# Estimates from a network trained on simulations for possibly hypothetical materials

formula	symmetry	case	functional	remark	result
YLaAu3	Cmcm	(001) surface	ML-r²SCAN	-	γ$_{surf}$ 0.99 J m-2
hexagonal LaZnSi (11-20) surface	P6$_3$/mmc, No. 194	-	ML-RPBE	-	energy of nitrogen adsorption with the revised Perdew–Burke–Ernzerhof (RPBE) functional -1.04 eV
Zr4NiPd	P4/mcc	-	ML-r²SCAN	-	predicted band gap E$_g$ 0.00 eV
amorphous Al$_{0.74}$Si$_{0.2}$Ti$_{0.06}$O$_{1.63}$	-	-	ML-r²SCAN	a learned potential made the glass	predicted band gap including tail states 3.26 eV